Approximate values from a learned model for materials that may not exist (not first-principles results):

| Crystal | Space group | Case | Method | Remark | Result |
|---|---|---|---|---|---|
| Ir(001) on BaO(110) (rock salt structure) | - | - | ML-r2SCAN+rVV10 | this method failed a lab check | interfacial work of separation 1.8 J m-2 |
| GaSi3N5 | Pna21 | neutral N vacancy, N-rich | ML-DFT (r2SCAN) | - | defect formation energy 4.5 eV |
| Mg₃₅Mn₄HgO₄₀ | C2/m | - | ML-r2SCAN+U | - | modulus of rigidity (G) 114 GPa |
| La₅AgSe₈ | I-4 | (102) slab | ML-r2SCAN+rVV10 | - | IP 5.0 eV |
| β-Al₁.₅In₀.₂₅Ga₀.₂₅O₃/β-Al₀.₇₅In₀.₅Ga₀.₇₅O₃, coherently strained to (−201)-oriented β-Al₀.₇₅Ga₁.₂₅O₃ | - | - | an ML model of a dielectric-dependent hybrid with spin–orbit coupling | this method failed a lab check | valence band discontinuity ΔEv (positive if higher in β-Al₁.₅In₀.₂₅Ga₀.₂₅O₃) -0.5 eV |
| SrPa₂O₆ | P-31m | - | ML-DFT (r2SCAN) | - | static dielectric constant 15 |
| Zr₃CoNiWN₃ | P2₁ | - | ML-DFT (PBEsol) | - | bulk elastic modulus 251 GPa |
| InAlP (In fraction 0.75)/AlGaAs (Al fraction 0.9375), coherently strained to (001)-oriented GaAs | - | - | ML-HSE06 with spin–orbit coupling | this method failed a lab check | conduction band discontinuity ΔEc (positive if higher in Al₀.₉₃₇₅Ga₀.₀₆₂₅As) 0.0 eV |